Surrogate-model predictions for known or invented materials

[ML-r²SCAN] Sr2Cu3Ga5 [C2/c]: predicted band gap = 0.0 eV